Rough figures, taken from calculations and perturbed at random

Compound; Space group; Case; Theory; Remark; Result
Si; -; fluorine-hydrogen pair (F_{i}–H_{i}); approximate DFT-HSE06; at or just beyond a band edge in HSE06; (0/2+) transition level below the conduction band 1.02 eV
gallium nitride (GaN); -; indium-zinc pair (InGa–ZnGa); approximate DFT-HSE06; -; (-/0) acceptor level below the conduction band 3.41 eV
calcium fluoride (CaF2); Fm-3m; yttrium-yttrium pair (YCa–YCa); approximate DFT-HSE06; "the host may rearrange around Y_Ca–Y_Ca(-1); the host may rearrange around Y_Ca–Y_Ca(-2)"; (2-/-) double acceptor level below the conduction band 0.69 eV
hafnium zirconium oxide (HfZrO4); Pc; fluorine-lanthanum pair (FO–LaHf), ordered mixed crystal; approximate DFT-HSE06; the host may rearrange around F_O–La_Hf(+2); (+/2+) double donor level below the conduction band 5.65 eV
bixbyite In2O3; Ia-3; C on O's site next to Ge on In's site; approximate DFT-HSE06; at or just beyond a band edge in HSE06; (0/3+) transition level below the conduction band 0.15 eV
zinc-blende CdTe; F-43m; As on Te's site next to a vacancy of Cd; approximate DFT-HSE06; "the host may rearrange around As_Te–v_Cd(-1); As_Te–v_Cd can rearrange into a lower defect"; (2-/-) double acceptor level below the conduction band 1.01 eV